Estimates for ideal, clean interfaces

When skutterudite IrAs₃ (100) covered by cubic RuAl (110) is calculated with surrogate r2SCAN+rVV10 (remark: this method failed a lab check: work of separation), the work of separation is 2.43 J m-2.
We ran surrogate r2SCAN+rVV10 on trigonal BaMg₂As₂ (0001) covered by tetragonal BaO₂ (001) and found that its work of separation is 0.83 J m-2.
We ran surrogate r2SCAN+rVV10 on Cmcm HfSi2(010) on Fm-3m K2S(111) (remark: this method failed a lab check: work of separation) and found that its work of separation is 0.33 J m-2.
We ran surrogate r2SCAN+rVV10 on α-GaF₃ (011̄2) covered by rhombohedral B₆P (101̄1) and found that its work of separation is 2.16 J m-2.
When Pm-3m LuMg(100) on R-3m SrSn2As2(0001) is calculated with surrogate r2SCAN+rVV10, the work of separation is 1.83 J m-2.
When tetragonal AgAlS₂ (103) covered by tetragonal Pd₄Se (100) is calculated with surrogate r2SCAN+rVV10 (remark: this method failed a lab check: work of separation), the work of separation is 2.02 J m-2.
We ran surrogate r2SCAN+rVV10 on R-3m Ti5Al2C3(0001) on Cmcm Pd3S(111) and found that its work of separation is 4.52 J m-2.
We ran surrogate r2SCAN+rVV10 on cubic PbS (111) covered by body-centered cubic K (111) (remark: this method failed a lab check: work of separation) and found that its work of separation is 0.95 J m-2.
We ran surrogate r2SCAN+rVV10 on hexagonal AgCoO₂ (0001) covered by tetragonal TaRu (110) (remark: this method failed a lab check: work of separation) and found that its work of separation is 2.73 J m-2.
We ran surrogate r2SCAN+rVV10 on hexagonal Nb₃S₄ (101̄0) covered by tetragonal Nb₃Si₂ (110) and found that its work of separation is 2.89 J m-2.
When Fddd TiGe2(010) on I4/mcm Nb5Ge3(110) is calculated with surrogate r2SCAN+rVV10, the work of separation is 3.3 J m-2.
We ran surrogate r2SCAN+rVV10 on chalcopyrite MgGeP₂ (001) covered by orthorhombic CaSnO₃ (010) and found that its work of separation is 2.27 J m-2.